Estimates, from a fitted model

compound | ML-estimated transverse acoustic velocity [m/s]
MnNi₀.₉₂Cu₁.₀₈Sb: 1804
LaRu2TeBr7: 1534
Na₂In₂PbS₆: 1828
Al₀.₀₈B₀.₅₅Bi₀.₀₁Mg₁.₉₂Si₀.₄₄: 4238
SmIrSb: 2129
TiCoGe₀.₀₄Sb₀.₉₆: 3202
Tb₂Mn₃Au₉P₇: 1700
KGaTe₂: 1572
chalcopyrite MgSnP₂: 2858
hexagonal NiMoAs₂ (P6₃/mmc, #194): 2964